Crystal & Functional & Intergranular segregation free energy [eV] \\
\hline
Tl dissolved in Ag at 400 K & ML-r2SCAN & -0.28 \\
Au dissolved in Pd at 750 K & ML-r2SCAN & -0.15 \\
Mg dissolved in Ag at 550 K & ML-r2SCAN & -0.14 \\
B in Al at 650 K & ML-r2SCAN & -0.80 \\
Br dissolved in Mo at 650 K & ML-r2SCAN & -1.74 \\
F dissolved in Co at 550 K & ML-r2SCAN & -1.30 \\
Y dissolved in Ni at 500 K & ML-r2SCAN & -1.70 \\
Tl dissolved in Rh at 650 K & ML-r2SCAN & -0.80 \\